Approximate values: calculated results with some random noise added.

For CoRu on top of a-Al2O3 (remark: a learned potential made the glass), the unrelaxed interfacial separation energy per unit area expected from approximate r2SCAN meta-GGA is about 1.9 J/m^2.
The valence-band edge of the bottom layer above that of the top layer obtained with approximate r2SCAN+rVV10 with HSE06 band edges for 1L-MoTe2/1L-MoSe2 (remark: this method failed a lab check: barrier for holes) is -0.22 eV.
The approximate HSE06 hybrid DFT prediction for the Eb (neutral defects, positive means attraction) of a complex of a B substitutional on Ga and an interstitial H atom in zincblende GaAs is about 0.89 eV.
For the valence-band edge of the film above that of the substrate of trirutile Bi2MgO6(110)/cubic Li2S(110), approximate r2SCAN+rVV10 with HSE06 band edges yields about -0.3 eV.
Approximate r2SCAN (Ansatz, on VASP's structure, cells: 2) dopant segregation energy referenced to the bulk for a-Co0.50Si0.50/Si (contact sample 2, dopant: As_Si, plane 4, site 2, NN: 4 Si): -0.8 eV.
[approximate HSE06 hybrid DFT] The impurity segregation energy (interface minus bulk InP) for Zn_Al or Zn_In at the In0.5Al0.5As/InP(001) interface (impurity sheet density 1.43×10¹⁴ cm⁻²) is about -0.1 eV.
The approximate r2SCAN+rVV10 data give the unrelaxed separation energy per unit area for TiS3 monolayer on a Td-WTe2 electrode as about 0.28 J/m^2.
Approximate r2SCAN meta-GGA puts the impurity energy at the interface relative to the Ge interior for In substituting for Ge at the interface between GaAs and the Ge(001) substrate (impurity sheet density 1.55×10¹⁴ cm⁻²) at -0.70 eV.
The (-2/-1) double acceptor level above the valence band for a complex of a F substitutional on O and a W substitutional on Hf in ordered Hf0.5Zr0.5O2 (Pc, chemically ordered alloy) (remark: some electrons of F_O–W_Hf(-2) may be the host's own), according to approximate PBE0, is 5.57 eV.
The approximate HSE06 hybrid DFT prediction for the (0/+1) donor level above the valence band of a complex of a C substitutional on B and a C substitutional on B in zincblende BN is about 4.06 eV.
The entry for a complex of a F substitutional on O and a Ge substitutional on Ga in monoclinic Ga2O3 records the approximate HSE06 hybrid DFT Eb (neutral defects, positive means attraction) as -0.3 eV.
For a system consisting of Ir-vacancy-assisted migration of Ir-site Mn in fcc Ir, the approximate r2SCAN meta-GGA impurity-vacancy binding energy (positive for attraction) is -0.2 eV.
Within approximate r2SCAN meta-GGA, the maximum E_saddle among steps that move the dopant for F migration by the vacancy mechanism in Al2O3 (R-3c, corundum, on O's site, paired with a vacancy of O, charge +1) (remark: At the highest saddle the closed shell isn't the lowest electronic state) comes to about 4.33 eV.
As for a complex of a Ge substitutional on Si and a P substitutional on Si in quartz (SiO2) (P3_221), the Eb (neutral defects, positive means attraction) with approximate HSE06 hybrid DFT comes out at about 0.44 eV.
